Surrogate-model predictions for known or invented materials

ML-DD-RSH-CAM predicts that O_F in tetragonal AlOF in P4/nmm, No. 129 (remark: further charges may be stable) has a transition level above valence band (+1/0) of 1.97 eV.
ML-r²SCAN with HSE06 band edges predicts that Ba_Sr in rhombohedral Li4SrP2 in R-3m, No. 166 (remark: further charges may be stable) has a transition level above valence band (+1/0) of 0.01 eV.
ML-r²SCAN with HSE06 band edges predicts that Te_Sb in rhombohedral SrAl2Sb2O7 in R32, No. 155 (remark: further charges may be stable) has a transition level above valence band (+1/0) of 3.26 eV.
ML-r²SCAN with HSE06 band edges gives Sn_Al in trigonal Cs2Bi2Al2O7 in P-3m1, No. 164 (remark: further charges may be stable) a transition level above valence band (+1/0) of 3.20 eV.
ML-DFT-HSE06 gives Ca_Ag in triclinic Ag2Se2O7 in P-1, No. 2 (remark: further charges may be stable) a transition level above valence band (+1/0) of 2.37 eV.
ML-r²SCAN with HSE06 band edges gives Ge_Si in baghdadite (Ca3ZrSi2O9) (remark: further charges may be stable) a transition level above valence band (+1/0) of 0.79 eV.
ML-DFT-HSE06 predicts that v_Si in monoclinic NaAlSi2O6 in C2/c, No. 15 (remark: further charges may be stable) has a transition level above valence band (+1/0) of 1.90 eV.
ML-DD-RSH-CAM predicts that F_Se in hexagonal MoSeS in P6_3mc, No. 186 (remark: further charges may be stable) has a transition level above valence band (+1/0) of 0.50 eV.